La6Ge3SeS2 (C2/m)
functional: ML-DFT-HSE06
estimated bandgap: 0.00 eV

Li30H10O2N10S12 (P-1)
functional: ML-HSE06+D3
estimated bandgap: 2.28 eV

CdSc2Se4 (Pnma)
functional: ML-DFT-HSE06
estimated bandgap: 2.05 eV

HoGeTe3 (P2_1/c)
functional: ML-DFT-HSE06
remark: 4f levels left out
estimated bandgap: 1.34 eV

SrAg2GeP2S7 (P-42_1m)
functional: ML-G0W0 with spin-orbit coupling
estimated bandgap: 3.13 eV

C20H22F6S2Bi (P1)
functional: ML-DFT-HSE06
estimated bandgap: 2.88 eV

Mg2SnS4 (P-3)
functional: ML-DFT-HSE06
estimated bandgap: 2.73 eV

Cs6Fe2O5 (C2/m)
functional: ML-DFT-HSE06
estimated bandgap: 2.66 eV

FrZnIr (F-43m)
functional: ML-evGW0
estimated bandgap: 0.91 eV

Ba2Ac3Si4 (C2/m)
functional: ML-DFT-HSE06
estimated bandgap: 0.00 eV

TlTm2IO8 (Cmmm)
functional: ML-DFT-HSE06
remark: 4f levels left out
estimated bandgap: 2.84 eV

Ni(BF4)2 (C2/m)
functional: ML-DFT-HSE06
estimated bandgap: 6.37 eV

Ba4YbEu4CdSn2O16 (I-4)
functional: ML-DFT-HSE06
estimated bandgap: 0.20 eV

Cu8CoRh15O32 (P-1)
functional: ML-DFT-HSE06
estimated bandgap: 1.66 eV

SrLaMnAlO6 (P4/nmm)
functional: ML-DFT-HSE06
estimated bandgap: 2.97 eV

Ba2SrAsN (P4/nmm)
functional: ML-GW (G0W0@r²SCAN)
estimated bandgap: 0.97 eV

Sn4Ge6Se5S5 (R-3m)
functional: ML-DFT-HSE06
estimated bandgap: 0.24 eV

CsYCdSe3 (Cmcm)
functional: ML-DFT-HSE06
estimated bandgap: 3.08 eV

radium telluride (RaTe) (Pm-3m)
functional: ML-DFT-HSE06
estimated bandgap: 1.85 eV

LiCa4ScBiSb3 (P2_1/c)
functional: ML-DFT-HSE06
estimated bandgap: 1.13 eV

V4O3F6 (P-62m)
functional: ML-GW (G0W0@r²SCAN)
estimated bandgap: 1.63 eV

Sc5Co8Cu6NiO30 (Pmn2_1)
functional: ML-DFT-HSE06
estimated bandgap: 1.37 eV

ScAl6N7 (P63)
functional: ML-DFT-HSE06
estimated bandgap: 5.12 eV

Ba3InP3 (Pnma)
functional: ML-DFT-HSE06
estimated bandgap: 1.24 eV